## tetragonal Al1 K1 Sn1 Te4 (I4̄)
ML-HSE06 results
electronic part of the relative permittivity (εel): 6.66

## triclinic Cs₂H₅C₁₀ClO (P1̄)
ML-HSE06 results
electronic part of the relative permittivity (εel): 3.09

## Mg4Te3O (P-4m2)
ML-r²SCAN results
high-frequency dielectric constant ε∞ (r2SCAN): 5.04

## orthorhombic O5 Sc2 Si1 (Pnma)
ML-r²SCAN results
electronic part of the relative permittivity (εel): 3.94